- aluminium trichloride (010) (space group Cmcm), from the bulk band edges: ML-HSE06 E_vac − E_VBM 8.73 eV
- AgLiIn2Se4 (space group I-42m), (103) surface, from the bulk band edges: ML-r²SCAN E_vac − E_VBM 5.75 eV
- CuLaTe2 (102) (space group P2_1/c), from the bulk band edges: ML-HSE06 E_vac − E_VBM 4.80 eV
- KBiTe2 (space group R-3m), (10-14) surface, from the bulk band edges: ML-r²SCAN+rVV10 E_vac − E_VBM 4.88 eV
- rubidium nickel tribromide (10-12) (space group P6_3/mmc), from the bulk band edges: ML-HSE06 E_vac − E_VBM 7.16 eV
- Li9As2PSe12 (010) (space group Pmn2_1), from the bulk band edges: ML-r²SCAN E_vac − E_VBM 5.78 eV
- MgGeSb2 (space group I-42d), (110) surface, from the bulk band edges: ML-HSE06 E_vac − E_VBM 4.88 eV
- N2VO6 (001) (space group P4_2/mnm), from the bulk band edges: ML-r²SCAN+U E_vac − E_VBM 6.20 eV
- C8H12N2O3 (1-10) (space group P-1), from the bulk band edges: ML-r²SCAN E_vac − E_VBM 5.68 eV
- LaAlSe2 (space group Pm), (001) surface, from the bulk band edges: ML-HSE06 E_vac − E_VBM 4.37 eV
- CoBa2SbO6 (116) (space group I4/mmm), from the bulk band edges: ML-r²SCAN+U E_vac − E_VBM 5.69 eV
- In7TlS8 (11-20) (space group R3m), from the bulk band edges: ML-HSE06 E_vac − E_VBM 5.78 eV
- Cd(OH)Cl (space group R3m), (11-20) surface, from the bulk band edges: ML-HSE06 E_vac − E_VBM 7.82 eV
- BiSmS3 (010) (space group Pnma), from the bulk band edges: ML-r²SCAN+rVV10 (remark: 4f levels left out) E_vac − E_VBM 5.58 eV
- Bi2Sr4Te (110) (space group I-42d), from the bulk band edges: ML-r²SCAN E_vac − E_VBM 3.49 eV
- Cs4Bi2S5 (space group Cm), (13-3) surface, from the bulk band edges: ML-HSE06 E_vac − E_VBM 4.42 eV